Machine-learning estimates, not calculations

1. monoclinic HfO₂, complex formed by a C substitutional on O and K at an interstitial site (C_{O}–Kᵢ): ML-estimated DFT-HSE06 binding energy of the complex (C_{O} (q = +4) + Kᵢ (q = +1) -> (C_{O}-Kᵢ) (q = +5), positive = bound) -0.43 eV
2. GaN in P63mc, Ta migration by the vacancy mechanism, wurtzite, on Ga's site, paired with a vacancy of Ga, charge -1: ML-estimated DFT-r2SCAN migration barrier 2.56 eV
3. CaF₂ in Fm3̄m, no. 225, Cr interstitial migration, fluorite-type, charge state +1: estimated DFT-r2SCAN migration barrier 1.81 eV
4. rutile SnO2 in P42/mnm, Ca on Sn's site next to Fe on Sn's site: ML-predicted DFT-HSE06 binding energy of the complex (Ca_{Sn} (q = -2) + Fe_{Sn} (q = 0) -> (Ca_{Sn}-Fe_{Sn}) (q = -2), positive = bound) 0.23 eV
5. monoclinic ZrO₂ in P2₁/c, no. 14, complex formed by C at an interstitial site and Ni at an interstitial site (Cᵢ–Niᵢ): ML-predicted DFT-HSE06 binding energy of the complex (Cᵢ (q = +4) + Niᵢ (q = +2) -> (Cᵢ-Niᵢ) (q = +6), positive = bound) -1.1 eV
6. θ-Al₂O₃ in C2/m, no. 12, complex formed by a Ba substitutional on Al and a Cd substitutional on Al (Ba_{Al}–Cd_{Al}): estimated DFT-HSE06 binding energy of the complex (Ba_{Al} (q = 0) + Cd_{Al} (q = -1) -> (Ba_{Al}-Cd_{Al}) (q = -1), positive = bound) 0.34 eV
7. argutite (GeO₂), complex formed by a C substitutional on Ge and a La substitutional on Ge (C_{Ge}–La_{Ge}): surrogate DFT-HSE06 binding energy of the complex (Fermi level at the conduction band minimum, positive = bound) 1.01 eV
8. wurtzite AlN in P63mc, C on N's site next to interstitial Mn: estimated DFT-HSE06 binding energy of the complex (C_{N} (q = +1) + Mnᵢ (q = +2) -> (C_{N}-Mnᵢ) (q = +3), positive = bound) 2.3 eV